La (111) on a quartz-type GeO₂ (0001) substrate; ML-r2SCAN+rVV10 (remark: this method failed a lab check); interfacial cleavage energy 2.95 J/m2
Al(001) on Si-ended Mo5Si3(110) (W5Si3 structure); ML-r2SCAN+rVV10 (remark: this method failed a lab check); interfacial cleavage energy 2.50 J/m2